Approximate values: calculated results with some random noise added.

Next is Mo0.25W0.75S2 on MoSeS (remark: this method failed a lab check: barrier for holes), where approximate r2SCAN+rVV10 with HSE06 band edges puts the VBO (bottom layer − the top layer) at -0.41 eV.
The VBO (bottom layer − the top layer) that approximate r2SCAN+rVV10 with HSE06 band edges assigns to a ZrS3/GeH heterobilayer (remark: unreliable, as it has next to no gap; this method failed a lab check: barrier for holes) is 1.72 eV.
Approximate r2SCAN+rVV10 with HSE06 band edges puts the VBO (bottom layer − the top layer) for a Bi2Te2S/MoSe2 heterobilayer (remark: this method failed a lab check: barrier for holes) at about 0.2 eV.
Result for a LaOCl/HfNCl heterobilayer (remark: this method failed a lab check: barrier for holes), approximate r2SCAN+rVV10 with HSE06 band edges level, VBO (bottom layer − the top layer): 0.96 eV.
System: a MoTe2/ZrSe3 heterobilayer (remark: this method failed a lab check: barrier for holes); functional: approximate r2SCAN+rVV10 with HSE06 band edges; VBO (bottom layer − the top layer): -0.73 eV.
Result for a GaTe/MoSTe heterobilayer (remark: this method failed a lab check: barrier for holes), approximate r2SCAN+rVV10 with HSE06 band edges level, VBO (bottom layer − the top layer): about 0.8 eV.
In the case of a MoSi2N4/MoSSe heterobilayer (remark: this method failed a lab check: barrier for holes), the VBO (bottom layer − the top layer) from approximate r2SCAN+rVV10 with HSE06 band edges is 0.52 eV.
The approximate r2SCAN+rVV10 with HSE06 band edges functional places the VBO (bottom layer − the top layer) for GaS on WSSe (remark: this method failed a lab check: barrier for holes) at 1.9 eV.
Based on approximate r2SCAN+rVV10 with HSE06 band edges, the VBO (bottom layer − the top layer) for a HfNI/HfNCl heterobilayer (remark: this method failed a lab check: barrier for holes) is estimated at -2.38 eV.
Approximate r2SCAN+rVV10 with HSE06 band edges puts the VBO (bottom layer − the top layer) for a Ca(OH)2/SnS heterobilayer (remark: this method failed a lab check: barrier for holes) at 1.21 eV.
